Machine-learning estimates, not calculations

TaN(10-10) (P-6m2) on top of body-centered cubic Nb(110) by ML-r2SCAN+rVV10 -> work of separation 3.9 J/m2
hexagonal Tc(10-11) on top of pyroxene-type BiGaO<sub>3</sub>(100) by ML-r2SCAN+rVV10 (remark: this method failed a lab check: work of separation) -> work of separation 2.4 J/m2
orthorhombic NiGe(001) on top of FeB-type ZrGe(001) by ML-r2SCAN+rVV10 -> work of separation 2.1 J/m2
hexagonal TaS<sub>2</sub>(0001) on top of cubic CoSi<sub>2</sub>(111) by ML-r2SCAN+rVV10 -> work of separation 1.2 J/m2
orthorhombic inverse perovskite Sr<sub>3</sub>SiO(100) on top of yellow TlI(010) by ML-r2SCAN+rVV10 -> work of separation 0.7 J/m2
cubic ZrRu(100) on top of cubic InP(100) by ML-r2SCAN+rVV10 (remark: this method failed a lab check: work of separation) -> work of separation 3.5 J/m2
FeSi-type PdGa(110) on top of body-centered cubic Ta(100) by ML-r2SCAN+rVV10 -> work of separation 3.9 J/m2
hexagonal Co(10-11) on top of SiO<sub>2</sub>(101) (I-42d) by ML-r2SCAN+rVV10 (remark: this method failed a lab check: work of separation) -> work of separation 2.1 J/m2
pyrochlore Bi<sub>2</sub>Ir<sub>2</sub>O<sub>7</sub>(100) on top of cubic Ir(111) by ML-r2SCAN+rVV10 -> work of separation 1.8 J/m2
Pm-3m TmIn3(111) on Fd-3m TiW(111) [bcc (111)] by ML-r2SCAN+rVV10 -> work of separation 3 J/m2
β-Co(111) on top of orthorhombic AlTaO<sub>4</sub>(010) by ML-r2SCAN+rVV10 (remark: this method failed a lab check: work of separation) -> work of separation 1.4 J/m2
orthorhombic PtGe<sub>2</sub>(110) on top of Pu2C3-type Y<sub>2</sub>C<sub>3</sub>(110) by ML-r2SCAN+rVV10 -> work of separation 2.1 J/m2